| Compound | Symmetry | Case | Functional | Remark | Result |
|---|---|---|---|---|---|
| Y2Cu2Ge (yttrium copper germanide) | I4/mmm, tetragonal | (101) face | ML-DFT-r2SCAN | - | surface energy per unit area 1.28 J/m² |
| GaAl3N4 | Pmn21 | Cr on Al's site | ML-r²SCAN with HSE06 band edges | further charges may be stable | E(-1/0) - E_VBM 3.85 eV |
| Te3Pd13Se10 | P2/m | - | ML-DFT-r2SCAN | - | shear modulus G 20.8 GPa |
| Rb3Nb4V4Ag21Se4S28 | P-1 | - | ML-DFT-HSE06 | - | high-frequency dielectric constant 5.28 |
| Li2MoTe3 (lithium molybdenum telluride) | I4/m, tetragonal | - | ML-DFT-r2SCAN | - | formation energy per atom -0.56 eV per atom |
| a-S-Nb (19 at.% Nb, balance S) | - | - | ML-r²SCAN+rVV10 | a learned potential made the glass | ΔE_form -0.37 eV per atom |
| potassium niobate/Ca0.5Ba0.5TiO3 heterojunction (substrate: NdGaO3(001)) | - | - | an ML model of a dielectric-dependent hybrid + spin-orbit coupling | this method failed a lab check | valence band discontinuity ΔE_v (positive if higher in the first layer) -0.27 eV |
| Re2PtH | P-6m2 | - | ML-DFT-r2SCAN | - | bulk resistivity at room temperature 14.1 μΩ cm |
| Sr2CrNi2As3 | Immm | - | ML-DFT-r2SCAN | - | shear modulus G 36.0 GPa |
| Cd0.5625Zn0.4375Se/Al0.125In0.875As heterojunction (substrate: ZnTe(001)) | - | - | ML-HSE06 + spin-orbit coupling | this method failed a lab check | valence band discontinuity ΔE_v (positive if higher in the first layer) -0.68 eV |
| film of scandium trialuminide (111) on iridium monosilicide (011) | - | - | ML-r²SCAN+rVV10 | this method failed a lab check | work of separation 2.89 J/m² |
| film of bismuth(0001) on magnesium tungstate (010) | - | - | ML-r²SCAN+rVV10 | this method failed a lab check | work of separation 0.30 J/m² |
| Zr2TiO6 (zirconium titanium oxide) | P-62m, hexagonal | (10-10) face | ML-r²SCAN+U | - | ionization potential (IP) 7.69 eV |
| In0.3125Ga0.6875As0.4375P0.5625/In0.25Al0.6875Ga0.0625As0.875P0.125 on GaAs(110) | - | - | ML-HSE06 + spin-orbit coupling | this method failed a lab check | valence band discontinuity ΔE_v (positive if higher in the first layer) 0.11 eV |
| interface between Cr3Ge and α-Ga2O3(0001) | - | - | ML-r²SCAN with HSE06 band edges | this method failed a lab check | n-type barrier height 0.97 eV |
| β-Ga0.5Al1.5O3/β-In0.25Al0.75GaO3 heterojunction (substrate: β-In0.25Ga1.75O3(010)) | - | - | an ML model of a dielectric-dependent hybrid + spin-orbit coupling | this method failed a lab check | valence band discontinuity ΔE_v (positive if higher in the first layer) -0.13 eV |
| zinc telluride (110) (F-43m)/KLaTe2(01-12) (R-3m) stack | - | - | ML-r²SCAN+rVV10 | this method failed a lab check | work of separation 0.33 J/m² |
| P21/m TaS3(10-1) on I-42d CuGaSe2(101) | - | - | ML-r²SCAN+rVV10 | this method failed a lab check | work of separation 0.27 J/m² |
| Fe6AlTe3 (iron aluminum telluride) | Cmcm, orthorhombic | - | ML-DFT-r2SCAN | - | bulk elastic modulus 40.9 GPa |
| 1L phosphorene on a CuZn(110) electrode | - | - | ML-r²SCAN+rVV10 with HSE06 band edges | this method failed a lab check | n-type barrier height 0.46 eV |
| ZrNiB2 | Cmcm | (112) surface | ML-DFT-r2SCAN | - | vacuum work function 4.22 eV |
| Bi4CdO9 (bismuth cadmium oxide) | P2/c, monoclinic | - | ML-DFT-r2SCAN | - | effective mass of electrons 1.30 m_0 |
| amorphous Si84Cu12Nb4 oxide | - | - | ML-r²SCAN+rVV10 | a learned potential made the glass | ΔE_form -2.84 eV per atom |
| NNb2O5Y | P21/c, monoclinic | (10-4) face, from the bulk band edges | ML-DFT-r2SCAN | - | ionization potential (IP) 6.80 eV |